Q: What does ML-r²SCAN with HSE06's shift give for a-SiO2-Al2O3-Y2O3-Lu2O3 (12.8 mol% Al2O3, 12.1 mol% Y2O3 and 9.4 mol% Lu2O3, balance SiO2) (remark: a learned potential made the glass; this method failed a lab check)?
A: The predicted Tauc optical gap is 6.36 eV.